Estimated by a model fitted to DFT

magnesium metavanadate (001) (C2/m) covered by iridium oxide (110) (P4$_2$/mnm) was studied in ML-r²SCAN+rVV10 (remark: this method failed a lab check: work of separation), where its work of separation equals 1.58 J m-2.
copper monotelluride (001) (Pmmn) covered by Nb$_4$AlC$_3$ (0001) (P6$_3$/mmc) was studied in ML-r²SCAN+rVV10, where its work of separation equals 2.01 J m-2.
cadmium telluride (111)B (F$\bar{4}$3m) covered by tetrairon nitride (111) (Pm$\bar{3}$m) was studied in ML-r²SCAN+rVV10 (remark: this method failed a lab check: work of separation), where its work of separation equals 1.93 J m-2.
aluminum arsenide (111)B (F$\bar{4}$3m) covered by lead fluoride (111) (Fm$\bar{3}$m) was studied in ML-r²SCAN+rVV10, where its work of separation equals 0.96 J m-2.
Within ML-r²SCAN+rVV10, boron (11$\bar{2}$0) (R$\bar{3}$m) covered by zirconia (100) (P4$_2$/nmc) is found to have a work of separation of 2.02 J m-2.
yttrium antimonide (100) (Fm$\bar{3}$m) covered by PdGa (100) (P2$_1$3) was studied in ML-r²SCAN+rVV10, where its work of separation equals 1.43 J m-2.
a CuAu (101) coating on silica (001) (α-cristobalite type) was studied in ML-r²SCAN+rVV10 (remark: this method failed a lab check: a work of adhesion's change between two substrates), where its work of separation equals 1.35 J m-2.
Ba$_2$Bi$_2$O$_5$ (10$\bar{1}$) (P2$_1$/c) covered by SrZn$_2$As$_2$ (0001) (P$\bar{3}$m1) was studied in ML-r²SCAN+rVV10, where its work of separation equals 0.81 J m-2.